Learned estimates of DFT results for possibly hypothetical materials (not first-principles results):

ML-r2SCAN+rVV10 gives rhombohedral Mg3SrCl8 (R-3m) a mean electron effective mass of 0.44 electron masses. ML-r2SCAN+rVV10 with HSE06 band edges predicts that a Se-on-As antisite defect in orthorhombic Ga2InAsTe2Se (Pmm2) (in the growth regime where the defect forms most readily) (remark: further charges may be stable) has a formation energy with Fermi level in mid gap of 0.46 eV. ML-HSE06 predicts that MgGe2Te4 (C2/m) has an estimated band gap of 0.05 eV. ML-HSE06 + SOC predicts that a Si0.78125Ge0.21875/Si0.3125Ge0.6875 heterostructure on Si(001) (remark: this method failed a lab check) has a hole barrier from the first layer into the second of -0.49 eV. ML-r2SCAN+U, with HSE06's ε∞ gives triclinic U3InO10 (P-1) a static dielectric constant of 17.4. ML-r2SCAN+rVV10 predicts that the CuZn(110)/rutile-type iridium oxide (100) interface (remark: this method failed a lab check) has a work of separation of 2.70 J/m². ML-r2SCAN predicts that monoclinic ordered Rb0.5Na0.5Li2PaO4 (C2/c) has a hole mass of 3.5 m_e. ML-HSE06 + SOC predicts that a zinc telluride/Zn0.8125Cd0.1875Te heterostructure on Zn0.375Cd0.625Te(001) (remark: this method failed a lab check) has an electron barrier from the first layer into the second of -0.11 eV. ML-DD-RSH-CAM predicts that an In substitutional on Sn in orthorhombic SnAl4O7 (Pmn21) (remark: further charges may be stable) has a transition level above valence band (0/-1) of 3.29 eV. ML-r2SCAN predicts that monoclinic CaBaB2O5 (P21/c) (remark: without LO-TO splitting) has a highest zone-center phonon frequency of 1432 cm⁻¹. ML-r2SCAN+rVV10 predicts that triclinic Y9HS6O10 (P-1) has a bulk modulus of 104 GPa. ML-r2SCAN gives triclinic ordered Ta0.5Nb0.5Te2(11-1) (P1) a work function of 4.91 eV. ML-r2SCAN gives cubic Sr4LiB3N6(110) (Im-3m) (from the bulk band edges) an ionization potential of 2.85 eV. ML-r2SCAN+rVV10 gives orthorhombic Na2CsSb(201) (Pmmn) a surface energy of 0.33 J/m². ML-r2SCAN+U+rVV10 gives CoFeTeO6 (P21212) a bulk modulus of 177 GPa. ML-r2SCAN predicts that rhombohedral Gd2B3Au3O12 (R3) has a mean electron effective mass of 3.3 electron masses.